ML-r2SCAN meta-GGA predicts that a (101)-oriented K₂LaF₅ surface (Pnma, No. 62) has a valence band maximum below the vacuum level of 7.2 eV.
ML-r2SCAN meta-GGA predicts that the (100) surface of ScTeI (I4132) has a valence band maximum below the vacuum level of 5.6 eV.
ML-r2SCAN meta-GGA predicts that a (211)-oriented KNaMg₂Sb₂ surface (Cmce, No. 64) has a valence band maximum below the vacuum level of 3.7 eV.
ML-r2SCAN meta-GGA predicts that a (201)-oriented SnRu₂Se₆ surface (C2/c, No. 15) has a valence band maximum below the vacuum level of 5.2 eV.
ML-r2SCAN meta-GGA predicts that a (110)-oriented ZrGe₂O₆ surface (Pbcn, No. 60) has a valence band maximum below the vacuum level of 7.6 eV.
ML-r2SCAN meta-GGA gives the (100) surface of Sr2TiO4 (Fd-3m) a valence band maximum below the vacuum level of 5.1 eV.
ML-r2SCAN meta-GGA predicts that a (110)-oriented Lu₂W₃O₁₂ surface (Ia-3d, No. 230) has a valence band maximum below the vacuum level of 8.3 eV.
ML-r²SCAN+rVV10 predicts that the (001) surface of Al2AsSCl (Pmm2) has a valence band maximum below the vacuum level of 6.7 eV.
ML-r2SCAN meta-GGA gives the (001) surface of BaMg2N2 (I41/amd) a valence band maximum below the vacuum level of 2.2 eV.
ML-r²SCAN+rVV10 gives a (0001)-oriented Na₂ReBr₆ surface (R-3, No. 148) a valence band maximum below the vacuum level of 6.8 eV.
ML-r²SCAN+U predicts that a (111)-oriented ZnFeP₂O₇ surface (P2₁/c, No. 14) has a valence band maximum below the vacuum level of 5.4 eV.
ML-r2SCAN meta-GGA predicts that a (230)-oriented CaAlSbS surface (Pmn2₁, No. 31) has a valence band maximum below the vacuum level of 4.7 eV.